Estimates, from a fitted model

For each compound: ML-estimated Debye temperature [K]; ML-estimated CTE [×10⁻⁶ K⁻¹]
Fe3Sb, 300 14.3
TiCo2As2, 380 13.0
Sr2Mg2P3, 370 12.5
P213 In0.39Ga0.61Pd, 280 14.6
platinum carbide, 320 9.4
Rb2TeS3, 150 32.3
NH4CdPO4·H2O, 340 19.5
calcium monocarbide, 400 14.6